Estimates for ideal, clean interfaces

## Fm-3m PrH2(110) on I4/mmm HfH2(112)
estimated r2SCAN+rVV10 results
work per unit area to separate the interface into two free surfaces: 1.6 J/m^2

## LaTe (100) covered by Pd2B (010)
estimated r2SCAN+rVV10 results
work per unit area to separate the interface into two free surfaces: 2.1 J/m^2

## Bi (01-12) covered by TiAl (101)
estimated r2SCAN+rVV10 results
work per unit area to separate the interface into two free surfaces: 1.87 J/m^2

## LuRh2 (111) covered by MoP2 (111)
estimated r2SCAN+rVV10 results
work per unit area to separate the interface into two free surfaces: 3.61 J/m^2

## Mo3Si (111) covered by Cu (100)
estimated r2SCAN+rVV10 results
work per unit area to separate the interface into two free surfaces: 3.52 J/m^2

## SrNb2O6 (101) covered by ZnWO4 (110)
estimated r2SCAN+rVV10 results
work per unit area to separate the interface into two free surfaces: 1.35 J/m^2

## Ti2GaC (0001) covered by FePt (001)
estimated r2SCAN+rVV10 results
work per unit area to separate the interface into two free surfaces: 5.32 J/m^2

## Fd-3m Ti2C(100) on I213 Hg3S2Cl2(100)
estimated r2SCAN+rVV10 results
remark: this method failed a lab check: work of separation
work per unit area to separate the interface into two free surfaces: 3.34 J/m^2

## MoP2 (111) covered by Al (110)
estimated r2SCAN+rVV10 results
work per unit area to separate the interface into two free surfaces: 2.11 J/m^2

## Au (110) covered by V2C (110)
estimated r2SCAN+rVV10 results
work per unit area to separate the interface into two free surfaces: 4.76 J/m^2

## TiS2 (0001) covered by AgBr (111)
estimated r2SCAN+rVV10 results
work per unit area to separate the interface into two free surfaces: 0.51 J/m^2

## Ni(001) on CaSnO3(001) (orthorhombic perovskite structure)
estimated r2SCAN+rVV10 results
remark: this method failed a lab check: a work of adhesion's change between two substrates
reversible work per unit area to separate the interface into two free surfaces: 2.19 J/m^2